Machine-learned estimates follow: all values approximate what the named method would give, and none is a calculation or measurement. Some random noise has been added.

Entry for the Ruᵢ–Niᵢ pair in cubic In₂O₃: ML-predicted hybrid DFT (HSE06) binding energy (positive if they attract) (between neutral defects) = -0.26 eV.
In this work, the interfacial segregation energy for interstitial Fe at the interface of Ge(110) with an overlayer of Co (remark: an idealized interface) at the ML-predicted DFT (r2SCAN) level is -2.68 eV.
The ML-predicted DFT (r2SCAN) functional places the dopant segregation energy (positive if the dopant prefers the semiconductor interior to every interface site) for the Rh/Ge(001) interface with a single vanadium interstitial (remark: an idealized interface) at -2.9 eV.
Within ML-predicted DFT (r2SCAN), the segregation energy (final minus initial energy as the dopant leaves the semiconductor interior for the best interface site) for the Zn-on-Si substitution placed at the TiCu (relaxed from COD 1524654)-on-Si(001) interface (remark: an idealized interface) comes to -1.6 eV.
What does ML-predicted DFT (r2SCAN) give for the segregation energy (negative when the best interface site is more stable than a site inside the semiconductor) of the V3Ge/Si(110) heterointerface hosting the Ti interstitial (remark: an idealized interface)? -2.31 eV.
The solute segregation energy (energy with the dopant at its preferred interface site less that with it in the semiconductor) for the Co_i defect where Zn meets Si(110) (remark: an idealized interface), according to ML-predicted DFT (r2SCAN), is about -1.6 eV.
For a vacancy of Ga next to interstitial B in zinc-blende GaSb (F-43m), the binding energy of the complex (neutral pair from neutral constituents, positive if bound) expected from ML-predicted hybrid DFT (HSE06) is 3.3 eV.
The work of separation for K(110) on Hf-terminated HfB2(0001) with Si impurities at 1.4e15 cm⁻² between them (remark: this method has passed no lab check, and failed one on pairs that react), according to ML-predicted r2SCAN+rVV10, is 0.9 J/m².
Estimated binding energy (positive if they attract) (between neutral defects) for a substitutional chlorine atom paired with a substitutional aluminum atom in diamond (C) (ML-predicted hybrid DFT (HSE06)): 6.22 eV.
Here the bulk-to-interface transfer energy (dopant energy at the best interface site minus that in the semiconductor) for the IrGa/SiGe(110) interface with an extra Na atom between lattice sites (remark: an idealized interface) is given by ML-predicted DFT (r2SCAN) as -1.2 eV.
In the case of Sn(100) on Li3PO4(110) with 1.1e15 C atoms per square centimetre where the two meet (remark: this method failed a lab check: a work of adhesion's change between two substrates), the work of adhesion (energy per area to part the interface into relaxed surfaces, leaving the impurity where the energy is lower) from ML-predicted r2SCAN+rVV10 is 0.3 J/m².
In ML-predicted hybrid DFT (HSE06), the pair binding energy (neutral defects, energy cost of separating the pair) associated with a H$_\text{i}$-N$_\text{i}$ pair in monoclinic hafnium dioxide (P2$_1$/c) is 4.30 eV.
The interface segregation energy for the Hf2Ni/Ge(001) interface with one Ga atom in place of a host Ge atom (remark: an idealized interface), according to ML-predicted DFT (r2SCAN), is -0.9 eV.
If ML-predicted DFT (r2SCAN) is used for F at an interstitial site at an interface site in the Re/Si(111) stack (remark: an idealized interface), the resulting segregation energy per dopant atom is -1.4 eV.
Applied to the defect in Si made by adding one S atom in an interstitial position to the vacancy-centred Zn4V cluster, ML-predicted hybrid DFT (HSE06) gives the attachment energy (one extra neutral interstitial joining a neutral cluster, positive if bound) as 4.9 eV.
